Estimates, from a fitted model

# ML-estimated band gap energy [eV]; ML-estimated bulk modulus [GPa]; ML-estimated melting point [kelvin]; ML-estimated thermal conductivity k [W/(m K)]; ML-estimated Young's modulus [gigapascals]
SrSe0.02S0.98 | 4.3, 56, 2525, 7.8, 85
BaCu0.62In1.38P2 | 1.0, 54, 1364, 2.4, 83
tetragonal GeOS (space group P4_2/mnm, tetragonal) | 3.7, 27, 1017, 9, 52
Sc2ZnO4 | 5.1, 170, 2346, 9, 206
CsCd4In4.7Ga0.3Se12 | 1.8, 27, 1134, 1.0, 35.9
tetragonal Al0.8In0.2AgTe2 (space group I-42d, tetragonal) | 1.9, 42, 1074, 0.8, 44.1
Ag3Cd2Cs3Na8P6 | 1.3, 27, 948, 0.75, 38.8
Si0.99Ge0.01O2 | 8.6, 40, 1492, 5.7, 91
Ca0.75Mn0.25Br2 | 5.1, 21, 938, 1.2, 25.1
SnSe1.92S0.08 | 1.2, 32, 896, 4.0, 46.3
GaAs0.44P0.56 (space group F-43m) | 2.0, 80, 1490, 24, 126
Rb3P2F9 | 7.3, 12, 509, 1.1, 14.4
KCu3CrSe4 | 0.9, 34, 1113, 0.9, 39.3
Sb3FeTeF9 | 2.5, 27, 717, 0.8, 33.6
B0.94Al0.06N | 5.8, 220, 1796, 63, 423
Zn0.94Ga0.06P0.1S0.9 | 2.9, 76, 1672, 5.0, 90